Estimates for ideal, clean interfaces

Q: What does surrogate r2SCAN+rVV10 give for Im-3m Nb(110)/P6_3/mmc Dy(10-10)?
A: The work of separation is 2.8 J/m².

Q: What does surrogate r2SCAN+rVV10 give for Cmcm HfTe5(010)/P-3m1 Nd2O2S(0001) (remark: this method failed a lab check: work of separation)?
A: The work of separation is 0.3 J/m².

Q: What does surrogate r2SCAN+rVV10 give for P4/nmm PaAs2(001) on I-42d MgGeP2(110) (remark: this method failed a lab check: work of separation)?
A: The work of separation is 1.1 J/m².

Q: What does surrogate r2SCAN+rVV10 give for P6_3/mmc C(0001)/R-3m KErTe2(10-11) (remark: this method failed a lab check: work of separation)?
A: The work of separation is 0.2 J/m².